Estimated by a model fitted to DFT

ML-predicted r2SCAN+rVV10 gives a film of Ni (001) on SrMoO₄ (112) (remark: this method failed a lab check: a work of adhesion's change between two substrates) a separation work of 1.11 J/m2. ML-predicted r2SCAN+rVV10 gives a perovskite CaSnO₃ (010)/SiGe (110) junction an ideal work of separation (W_sep) of 2.45 J/m2. ML-predicted r2SCAN+rVV10 gives Pm-3m Ca3PN(110) on I4/mmm Na4OI2(001) an ideal work of separation (W_sep) of 0.23 J/m2. ML-predicted r2SCAN+rVV10 gives a LaInO₃ (110)/trigonal GeO₂ (101̄0) junction an ideal work of separation (W_sep) of 2.11 J/m2.